Surrogate-model predictions

ML-predicted r2SCAN+rVV10 gives B2 ErMg(100) with a hcp Os(0001) overlayer a work of separation of 3.8 J/m².
ML-predicted r2SCAN+rVV10 predicts that fcc Cu(111) with a L12 VIr3(100) overlayer has a work of separation of 4.4 J/m².
ML-predicted r2SCAN+rVV10 gives P63/mmc NiAs(10-10) on Fm-3m ZrO2(110) (remark: this method failed a lab check: work of separation) a work of separation of 1 J/m².
ML-predicted r2SCAN+rVV10 predicts that Pmmn Cu3Al(100) on Pm-3n V3Sn(110) has a work of separation of 4.1 J/m².
ML-predicted r2SCAN+rVV10 gives Pnma PdGe(011) on I41/amd YSi2(101) a work of separation of 1.9 J/m².
ML-predicted r2SCAN+rVV10 gives trigonal Co2AlSi2(0001) with a hexagonal Ru7B3(0001) overlayer a work of separation of 4.7 J/m².
ML-predicted r2SCAN+rVV10 gives trigonal HfS2(0001) with a hexagonal YB2(10-11) overlayer (remark: this method failed a lab check: work of separation) a work of separation of 1.2 J/m².
ML-predicted r2SCAN+rVV10 predicts that γ′-Cu3Al(100) with an orthorhombic Ni3B(001) overlayer has a work of separation of 3.9 J/m².
ML-predicted r2SCAN+rVV10 gives orthorhombic Ag2BaSnSe4(010) with a tetragonal Ni2B(110) overlayer (remark: this method failed a lab check: work of separation) a work of separation of 2 J/m².
ML-predicted r2SCAN+rVV10 gives delafossite PtCoO2(0001) with a rutile RuO2(100) overlayer a work of separation of 3.5 J/m².
ML-predicted r2SCAN+rVV10 gives rhombohedral LiCoO2(10-14) with a PbFCl-type NdOCl(001) overlayer a work of separation of 0.5 J/m².
ML-predicted r2SCAN+rVV10 gives hexagonal La(0001) with a L10 NbIr(110) overlayer a work of separation of 3.1 J/m².
ML-predicted r2SCAN+rVV10 gives cubic KCl(100) with a tetragonal AgLaOS(102) overlayer a work of separation of 0.4 J/m².
ML-predicted r2SCAN+rVV10 predicts that orthorhombic Sc2Se3(001) with a tetragonal TaTe4(110) overlayer (remark: this method failed a lab check: work of separation) has a work of separation of 0.3 J/m².
ML-predicted r2SCAN+rVV10 gives B2 TiRe(110) with an orthorhombic LaRh(010) overlayer a work of separation of 2.8 J/m².
ML-predicted r2SCAN+rVV10 gives orthorhombic Nb3B4(001) with a hexagonal Zr(0001) overlayer a work of separation of 4.3 J/m².
ML-predicted r2SCAN+rVV10 gives Fm-3m NdTe(100) on F-43m ZrCoBi(110) (remark: this method failed a lab check: work of separation) a work of separation of 1.5 J/m².
ML-predicted r2SCAN+rVV10 predicts that trigonal CaZn2As2(0001) with a cubic FeRh(100) overlayer (remark: this method failed a lab check: work of separation) has a work of separation of 2.2 J/m².
ML-predicted r2SCAN+rVV10 gives ferroelectric orthorhombic ZrO2(110) with a hexagonal CrSi2(10-10) overlayer a work of separation of 2.2 J/m².
ML-predicted r2SCAN+rVV10 predicts that cubic LaRh2(110) with a tetragonal YSi2(001) overlayer has a work of separation of 3.7 J/m².
ML-predicted r2SCAN+rVV10 gives bcc Cs(110) with a TiSi2(010) [Cmcm] overlayer a work of separation of 0.9 J/m².
ML-predicted r2SCAN+rVV10 gives Pnma PtSi(101) on I4/mcm W2B(101) a work of separation of 3.9 J/m².
ML-predicted r2SCAN+rVV10 gives cubic Na2Se(111) with an orthorhombic PdGe(101) overlayer (remark: this method failed a lab check: work of separation) a work of separation of 0.5 J/m².
ML-predicted r2SCAN+rVV10 gives tetragonal FePt(101) with an orthorhombic Cu2GeTe3(010) overlayer a work of separation of 1.6 J/m².
ML-predicted r2SCAN+rVV10 gives cubic ScAl3(111) with a hexagonal TaS2(0001) overlayer a work of separation of 1.8 J/m².
ML-predicted r2SCAN+rVV10 predicts that L21 Co2FeAl(111) with a hexagonal Pt2Si3(0001) overlayer has a work of separation of 4.9 J/m².
ML-predicted r2SCAN+rVV10 gives P-AuBr(001) with a tetragonal ZrO2(001) overlayer a work of separation of 0.2 J/m².
ML-predicted r2SCAN+rVV10 gives hexagonal LaCu2(10-11) with an AlB2-type YSi2(11-20) overlayer a work of separation of 2.1 J/m².
ML-predicted r2SCAN+rVV10 predicts that Pm-3m RuAl(110) on Pm-3m FeRh(100) has a work of separation of 4.1 J/m².
ML-predicted r2SCAN+rVV10 predicts that cubic ZnSe(110) with a rhombohedral KErS2(10-14) overlayer has a work of separation of 0.5 J/m².
ML-predicted r2SCAN+rVV10 predicts that orthorhombic PbZrO3(001) with a hexagonal Ni3N(10-11) overlayer (remark: this method failed a lab check: work of separation) has a work of separation of 2.1 J/m².
ML-predicted r2SCAN+rVV10 gives the Ni(111)/TiSi(210) (FeB structure) interface (remark: this method has passed no lab check, and failed one on pairs that react) a work of separation of 4 J/m².